Estimated by a model fitted to DFT

| Compound | Space group | System | Method | Result |
|---|---|---|---|---|
| silicon | - | In_Si-Zn_Si complex | ML-estimated HSE06 | complex binding energy, In_Si(-1) + Zn_Si(0) → In_Si–Zn_Si(-1) 1.09 eV |
| α-Al2O3 | - | nearest-neighbor pair of Mg replacing an Al atom and substitutional Mg on the Al sublattice | ML-predicted HSE06 | binding energy with the Fermi level at the conduction band's bottom -0.51 eV |
| α-quartz SiO2 | - | Sn_Si substitutional defect with the Fe interstitial as its nearest neighbour | ML-estimated HSE06 | fixed-charge binding energy (q = +1) 0.32 eV |
| monoclinic HfO2 | P21/c | magnesium atom occupying a hafnium site next to an O_i interstitial | surrogate HSE06 | stabilization energy of the pair in Mg_Hf(0) + O_i(0) → Mg_Hf–O_i(0) 1.41 eV |
| β-Ga2O3 | - | Ag_Ga-B_Ga complex | surrogate HSE06 | fixed-charge binding energy (q = 0) 0.66 eV |
| wurtzite AlN | - | Be on Al's site next to I on N's site | ML-HSE06 | defect-pair binding energy for Be_Al(0) + I_N(+2) → Be_Al–I_N(+2) 1.48 eV |
| cubic In2O3 | - | Cl_O-Ga_In pair | ML-HSE06 | binding energy of the complex formed via Cl_O(+1) + Ga_In(0) → Cl_O–Ga_In(+1) 0.41 eV |
| C | Fd-3m | one Pd atom in place of a host C atom in the first coordination shell of one Ag atom in place of a host C atom | ML-predicted HSE06 | binding energy of the 0 complex 5.94 eV |
| hexagonal GaN | - | V_N-Cl_i pair | ML-estimated HSE06 | complex binding energy, v_N(+1) + Cl_i(0) → v_N–Cl_i(+1) 1.77 eV |
| InGaZnO4 | P2/m | nearest-neighbor pair of substitutional La on the In sublattice and Hf on the Zn site, an ordered alloy | ML-HSE06 | binding energy in the neutral charge state 0.14 eV |